Learned estimates of DFT results for materials that may not exist

Task: estimate the ML-r2SCAN+rVV10 with HSE06 band edges result for monolayer GaS contacted by Al (100) (remark: this method failed a lab check).
Answer: n-type SBH 0.8 eV

Q: What does ML-r2SCAN+rVV10 with HSE06 band edges give for monolayer SnSe2 contacted by Td-WTe2 (remark: this method failed a lab check)?
A: The n-type SBH is 0.2 eV.

Task: estimate the ML-r2SCAN+rVV10 with HSE06 band edges result for monolayer HfS2 on Ir(110) (remark: this method failed a lab check).
Answer: n-type SBH 0.6 eV

Q: What does ML-r2SCAN+rVV10 with HSE06 band edges give for monolayer PdS2 on Ag(100) (remark: this method failed a lab check)?
A: The n-type SBH is 0.4 eV.

Q: What does ML-r2SCAN+rVV10 with HSE06 band edges give for monolayer h-BN on Sb(01-12) (remark: this method failed a lab check)?
A: The n-type SBH is 3.0 eV.

Q: What does ML-r2SCAN+rVV10 with HSE06 band edges give for monolayer MoSe2 contacted by W (111) (remark: this method failed a lab check)?
A: The n-type SBH is 0.7 eV.

Task: estimate the ML-r2SCAN+rVV10 with HSE06 band edges result for monolayer PdSe2 on NbN(100) (remark: this method failed a lab check).
Answer: n-type SBH 0.9 eV

Q: What does ML-r2SCAN+rVV10 with HSE06 band edges give for monolayer BiOCl on Mg(0001) (remark: this method failed a lab check)?
A: The n-type SBH is -0.5 eV.

Q: What does ML-r2SCAN+rVV10 with HSE06 band edges give for monolayer PbI2 on W(110) (remark: this method failed a lab check)?
A: The n-type SBH is 1.1 eV.

Q: What does ML-r2SCAN+rVV10 with HSE06 band edges give for monolayer PdSe2 contacted by Zn (0001) (remark: this method failed a lab check)?
A: The n-type SBH is 0.7 eV.

Task: estimate the ML-r2SCAN+rVV10 with HSE06 band edges result for monolayer GaSe contacted by Os (0001) (remark: this method failed a lab check).
Answer: n-type SBH 0.9 eV

Q: What does ML-r2SCAN+rVV10 with HSE06 band edges give for monolayer SnO contacted by Cu (110) (remark: this method failed a lab check)?
A: The n-type SBH is 1.6 eV.

Q: What does ML-r2SCAN+rVV10 with HSE06 band edges give for monolayer ZrS3 on V(110) (remark: this method failed a lab check)?
A: The n-type SBH is 0.0 eV.

Task: estimate the ML-r2SCAN+rVV10 with HSE06 band edges result for monolayer BiOI contacted by In (001) (remark: this method failed a lab check).
Answer: n-type SBH -0.4 eV

Q: What does ML-r2SCAN+rVV10 with HSE06 band edges give for monolayer MoTe2 on Au(111) (remark: this method failed a lab check)?
A: The n-type SBH is 0.6 eV.

Task: estimate the ML-r2SCAN+rVV10 with HSE06 band edges result for monolayer PbI2 on graphite (remark: this method failed a lab check).
Answer: n-type SBH 0.2 eV

Q: What does ML-r2SCAN+rVV10 with HSE06 band edges give for monolayer WSe2 on In(101) (remark: this method failed a lab check)?
A: The n-type SBH is 0.5 eV.

Q: What does ML-r2SCAN+rVV10 with HSE06 band edges give for monolayer arsenene contacted by Zn (0001) (remark: this method failed a lab check)?
A: The n-type SBH is 0.6 eV.

Q: What does ML-r2SCAN+rVV10 with HSE06 band edges give for monolayer MoSe2 contacted by VTe2 (remark: this method failed a lab check)?
A: The n-type SBH is 1.0 eV.

Task: estimate the ML-r2SCAN+rVV10 with HSE06 band edges result for monolayer phosphorene contacted by 1T-TaSe2 (remark: this method failed a lab check).
Answer: n-type SBH 1.1 eV

Task: estimate the ML-r2SCAN+rVV10 with HSE06 band edges result for monolayer GeS contacted by As (01-12) (remark: this method failed a lab check).
Answer: n-type SBH 1.3 eV

Task: estimate the ML-r2SCAN+rVV10 with HSE06 band edges result for monolayer SnO contacted by PtTe2 (remark: this method failed a lab check).
Answer: n-type SBH 2.0 eV

Q: What does ML-r2SCAN+rVV10 with HSE06 band edges give for monolayer PbI2 contacted by In (001) (remark: this method failed a lab check)?
A: The n-type SBH is -0.2 eV.

Task: estimate the ML-r2SCAN+rVV10 with HSE06 band edges result for monolayer PtTe2 on PdTe2 (remark: this method failed a lab check).
Answer: n-type SBH 0.7 eV

Q: What does ML-r2SCAN+rVV10 with HSE06 band edges give for monolayer MoSSe (S side down) contacted by Al (111) (remark: this method failed a lab check)?
A: The n-type SBH is 0.3 eV.

Task: estimate the ML-r2SCAN+rVV10 with HSE06 band edges result for monolayer MoS2 contacted by W (111) (remark: this method failed a lab check).
Answer: n-type SBH 0.7 eV

Q: What does ML-r2SCAN+rVV10 with HSE06 band edges give for monolayer Bi2Se3 contacted by Au (111) (remark: this method failed a lab check)?
A: The n-type SBH is -0.7 eV.

Q: What does ML-r2SCAN+rVV10 with HSE06 band edges give for monolayer MoSi2N4 contacted by Rh (100) (remark: this method failed a lab check)?
A: The n-type SBH is 0.4 eV.

Q: What does ML-r2SCAN+rVV10 with HSE06 band edges give for monolayer ZrNCl contacted by Zn (10-10) (remark: this method failed a lab check)?
A: The n-type SBH is 0.2 eV.

Task: estimate the ML-r2SCAN+rVV10 with HSE06 band edges result for monolayer PtSe2 contacted by Sn (101) (remark: this method failed a lab check).
Answer: n-type SBH 0.7 eV

Q: What does ML-r2SCAN+rVV10 with HSE06 band edges give for monolayer Bi2Se3 contacted by Rh (111) (remark: this method failed a lab check)?
A: The n-type SBH is -0.7 eV.

Q: What does ML-r2SCAN+rVV10 with HSE06 band edges give for monolayer SnS2 contacted by IrO2 (110) (remark: this method failed a lab check)?
A: The n-type SBH is 0.9 eV.